These calculated values have been blurred a little, so none is exact.

Estimated unrelaxed interfacial cleavage energy for the Sb(0001)/single-layer Bi₂Se₃ junction (approximate r²SCAN+rVV10): 0.3 J/m^2.
The unrelaxed interfacial cleavage energy for monolayer ZrS2 on Sc(0001) (remark: the sheet didn't stay whole), according to approximate r²SCAN+rVV10, is 3.05 J/m^2.
System: a-Al₂O₃ with a largely disordered Ba₃Nb metal gate, interfacial oxygen 4.5 nm⁻² (remark: a learned potential made the glass); functional: approximate r2SCAN; work of separation with slabs frozen at the interface geometry: 2.5 J/m^2.
[approximate r²SCAN+rVV10] The unrelaxed interfacial cleavage energy for monolayer ZrSe2 on Ag(110) is 1.24 J/m^2.
System: the Td-MoTe₂/single-layer SnSe₂ junction; functional: approximate r²SCAN+rVV10; unrelaxed interfacial cleavage energy: 0.27 J/m^2.
Within approximate r2SCAN, the work of separation with slabs frozen at the interface geometry for a-Al₂O₃ with a V₃Sc metal gate (remark: a learned potential made the glass) comes to about 3.45 J/m^2.
Approximate r²SCAN+rVV10 | the Ca₂N/single-layer ZrS₃ junction (remark: the sheet didn't stay whole) | unrelaxed interfacial cleavage energy | about 3.62 J/m^2
Question: For the Al(111)/single-layer WSe₂ junction, what is the unrelaxed interfacial cleavage energy in approximate r²SCAN+rVV10? Answer: about 0.38 J/m^2.
What does approximate r²SCAN+rVV10 give for the unrelaxed interfacial cleavage energy of the Mg(0001)/single-layer MoS₂ junction? about 0.58 J/m^2.
Within approximate r²SCAN+rVV10, the unrelaxed interfacial cleavage energy for monolayer InSe on CoSi2(111) comes to 0.72 J/m^2.
Turning to monolayer ZrSe3 on 1T-TaSe2, the approximate r²SCAN+rVV10 unrelaxed interfacial cleavage energy amounts to about 0.4 J/m^2.
We consider the Ag(110)/single-layer HfS₂ junction, for which the approximate r²SCAN+rVV10 unrelaxed interfacial cleavage energy is 0.88 J/m^2.
The entry for crystalline NbTc on amorphous HfO2 with 7 O/nm² between them (remark: a learned potential made the glass) records the approximate r2SCAN work of separation with slabs frozen at the interface geometry as 3.5 J/m^2.
Here the work of separation with slabs frozen at the interface geometry for a-HfO₂ with a crystalline Zr₃WN₄ metal gate, interfacial oxygen 2 nm⁻² (remark: a learned potential made the glass) is given by approximate r2SCAN as about 3.7 J/m^2.
Property: unrelaxed interfacial cleavage energy; system: the Co(101̄0)/single-layer WSSe (S side down) junction; approximate r²SCAN+rVV10 value: 1.16 J/m^2.
At the approximate r2SCAN level, the work of separation with slabs frozen at the interface geometry for a-ZrO₂ with a MoW metal gate (remark: a learned potential made the glass) is about 2.8 J/m^2.
